# Values estimated by a neural network for known or invented materials (not first-principles results)

When ZnSb(100) on CdTe(100) is calculated with ML-r²SCAN+rVV10 with HSE06 band edges, the valence-band offset (ZnSb minus CdTe) is 0.76 eV.